Estimated by a model fitted to DFT

N replacing an O atom paired with a Na atom at an interstitial site in hexagonal La2O3 (P-3m1) was studied in surrogate HSE06 (remark: shallow levels aren't counted), where its +5/+3 level relative to the VBM equals 1.64 eV. Within estimated HSE06, a complex of C substituting for Al and a Si_O substitution in α-Al2O3 (R-3c) (remark: shallow levels aren't counted) is found to have a -3/-4 ionization level above the VBM of 7.45 eV.